Estimated by a model fitted to DFT

## β-Ga2O3, diffusion of O-site I via O vacancies, q=+3
ML-estimated HSE06 results
migration barrier: 2.5 eV

## monoclinic HfO2, (Zr_Hf + Te_O) complex
ML-HSE06 results
E_bind (Fermi level at the conduction band minimum, positive means attraction): 0.44 eV

## diamond-cubic C, Fe hopping between interstitial positions, q=0
ML-estimated r2SCAN results
migration barrier: 1.66 eV

## hexagonal La2O3, diffusion of O-site Cl via O vacancies, q=+1
ML-predicted r2SCAN results
migration barrier: 2.7 eV

## CuAu-I ordered In0.5Ga0.5As (P-4m2), (La_Ga + F_As) complex, ordered alloy phase
surrogate HSE06 results
remark: shallow levels aren't counted
(+/0) thermodynamic transition level below the conduction band edge: 0.23 eV

## 4H-SiC (P6_3mc), (Ru_Si + P_C) complex
surrogate HSE06 results
E_bind (P_C (q = +1) + Ru_Si (q = -1) + e⁻ ⇌ (P_C–Ru_Si) (q = -1), positive means attraction): 1.18 eV

## hexagonal GeO2, (In_Ge + Be_Ge) complex
ML-predicted HSE06 results
remark: shallow levels aren't counted
(0/−) thermodynamic transition level above the valence band edge: 1.85 eV

## ZrO2 (P42/nmc), Al migration by the vacancy mechanism, tetragonal, on Zr's site, paired with a vacancy of Zr, charge -5
ML-predicted r2SCAN results
migration barrier: 2.65 eV